Machine-learning estimates, not calculations

ML-r²SCAN+rVV10 run on NdTe(100) on top of CuSe2(101) finished: interfacial work of separation = 1.47 J m-2
ML-r²SCAN+rVV10 run on Sc2S3(001) on top of Xe(110) finished: interfacial work of separation = 0.16 J m-2
ML-r²SCAN+rVV10 run on Im-3m Ir3Ge7(100) on Pm-3m ZrRh3(100) finished: interfacial work of separation = 4.08 J m-2
ML-r²SCAN+rVV10 run on CuAu3(111) on top of tetragonal BaTiO3(110) (remark: this method failed a lab check: work of separation) finished: interfacial work of separation = 0.83 J m-2
ML-r²SCAN+rVV10 run on FePt(001) on top of Sn(110) finished: interfacial work of separation = 2.96 J m-2
ML-r²SCAN+rVV10 run on film of Rh(001) on ζ-Fe2N-type Mo2C(111) (remark: this method has passed no lab check, and failed one on pairs that react) finished: interfacial work of separation = 4.53 J m-2
ML-r²SCAN+rVV10 run on TiAlN2(001) [rock salt (100)] on top of Ga2AsP(001) [zincblende (100)] (remark: this method failed a lab check: work of separation) finished: interfacial work of separation = 1.34 J m-2
ML-r²SCAN+rVV10 run on VB(111) on top of NdOBr(001) (remark: this method failed a lab check: work of separation) finished: interfacial work of separation = 0.41 J m-2
ML-r²SCAN+rVV10 run on Nb2AlC(0001) on top of Nd2O2Se(0001) (remark: this method failed a lab check: work of separation) finished: interfacial work of separation = 2.13 J m-2
ML-r²SCAN+rVV10 run on film of Ir(111) on orthorhombic perovskite-type LaInO3(001) (remark: this method failed a lab check: a work of adhesion's change between two substrates) finished: interfacial work of separation = 1.89 J m-2
ML-r²SCAN+rVV10 run on Pm-3m TiIr3(111) on P21 Te2O5(001) (remark: this method failed a lab check: work of separation) finished: interfacial work of separation = 1.76 J m-2
ML-r²SCAN+rVV10 run on ThNi2(10-10) on top of Mo2GaC(0001) finished: interfacial work of separation = 4.36 J m-2